Estimated by a model fitted to DFT

[ML-predicted r2SCAN+rVV10] orthorhombic NiSi(001)/orthorhombic LaYO3(001) (remark: this method failed a lab check: work of separation): work of separation = 2.06 J m-2